ML-r2SCAN+U predicts that the (001) surface of AgFeSi2O6 (C2/c) (from the bulk band edges) has an ionization energy of 6.76 eV.
ML-r2SCAN+rVV10 predicts that C20H24N2O6S2 (P-1) has a hole mass of 9.1 m_e.
ML-r2SCAN meta-GGA gives CuScOS (P4/nmm) (remark: without LO-TO splitting) a highest zone-center phonon of 575 cm⁻¹.
ML-r2SCAN meta-GGA predicts that SrLaGa₂Si₂ (Immm, No. 71) has a plasma frequency of 3.50 eV.
ML-r2SCAN+rVV10 predicts that In₄Ga₂Mo₃Ru₃Se₁₈ (P1, No. 1) has an electron effective mass of 2.33 electron masses.
ML-r2SCAN meta-GGA gives a neutral Ga monovacancy (V_Ga) in GaW₄S₈ (F-43m, No. 216) (in the gallium-rich limit) a formation energy of 2.51 eV.
ML-r2SCAN+rVV10 predicts that the (102) face of PdTe₄ (P2₁/c, No. 14) has a work function of 4.82 eV.
ML-HSE06 hybrid DFT predicts that Ba vacancy in BaCd2As2 (Pnma) (remark: further charges may be stable) has a transition level above valence band (0/-1) of 0.02 eV.